Crystal, Space group, System, Method, Remark, Result
Sr₁₅BeCo₈Nb₈O₄₈, P1, -, ML-r2SCAN+U, -, hole mass 4.6 m_e
HgLaO₂, R-3m, -, ML-r2SCANh, without LO-TO splitting, highest zone-center phonon 590 cm⁻¹
Li₄ZrO₃(O₂), C2/m, -, ML-r2SCAN, -, hole mass 2.17 m_e
AgSnCl₃, R3c, -, ML-r2SCAN+rVV10, without LO-TO splitting, highest zone-center phonon 258 cm⁻¹
Li2CaTiO4, Pmn21, -, ML-HSE06, -, predicted band gap 6.43 eV
Cs₃BaCa₂Cl₉, P-3m1, -, ML-r2SCAN+rVV10, -, hole mass 3.3 m_e
amorphous (La₂O₃)₀.₇₈(Ta₂O₅)₀.₂₂, -, -, an ML model of a learned potential, -, density 6.09 g/cm³
amorphous (La₂O₃)₀.₄₂₅(Y₂O₃)₀.₁₇₇(Bi₂O₃)₀.₁₆₈(WO₃)₀.₂₃, -, -, ML-r2SCAN with HSE06's shift, a learned potential made the glass; this method failed a lab check, predicted Tauc gap 3.74 eV
CuAu(101) bonded to Zr-terminated SrZrO₃(010) (orthorhombic perovskite type), -, -, ML-r2SCAN+rVV10 with HSE06 band edges, -, electron barrier 2.30 eV
CaPb₂Se₂S, R3m, for T = 300 K, ML-r2SCAN+rVV10, -, isotopically pure lattice thermal conductivity 1.38 W/(m K)
amorphous Si₀.₈₂Sr₀.₁₈O₁.₁₇₁N₀.₄₃₃, -, -, ML-HSE06, a learned potential made the glass, predicted gap with tail states 4.42 eV
Y₂MnO₂Se₂, P-4m2, selenium on the oxygen site, ML-r2SCAN with HSE06 band edges, further charges may be stable, transition level above valence band (+1/0) 0.38 eV
BL TaSe₂I₂, -, -, ML-r2SCAN+rVV10, this method failed a lab check, work of separation 0.233 J/m²
SrLa₃In₈Cu₆Au₂, P321, -, ML-r2SCAN, -, formation energy -0.44 eV per atom
ScN₀.₃₉O₀.₉₁/GaAs stack, -, -, ML-r2SCAN with hybrid band edges, a learned potential made the glass; this method failed a lab check, electron barrier 1.36 eV
amorphous Al49Si36K15 oxide, -, -, ML-r2SCAN, a learned potential made the glass, static dielectric constant 6.07
crystalline Zr3TaN4 on amorphous ZrO2 with 4.5 O/nm² between them, -, -, ML-r2SCAN, a learned potential made the glass; this method failed a lab check, effective work function 3.90 eV
ThGe₂O₆ (110) surface, C2/c, from the bulk band edges, ML-HSE06, -, ionization energy 8.52 eV
C4H5CoN9, P21/c, -, ML-DD-RSH-CAM, -, predicted band gap 4.98 eV
melt-quenched amorphous Ga0.41Ta0.34Bi0.25Ox, -, -, ML-r2SCAN+rVV10, a learned potential made the glass, Young's modulus 76 GPa
Mn₆Al₇Ga₂Ni₉, P-3m1, -, ML-r2SCAN, -, plasma frequency 4.96 eV
ScPtAl₅ (001) surface, P4/mmm, -, ML-r2SCAN, -, surface energy 1.42 J/m²
NiCr4O8, Cm, -, ML-r2SCAN+U, -, shear modulus 80 GPa
amorphous (TiO₂)₀.₈₇(ZnO)₀.₀₉₃(Ta₂O₅)₀.₀₃₆, -, -, ML-r2SCAN+rVV10, a learned potential made the glass, density 4.45 g/cm³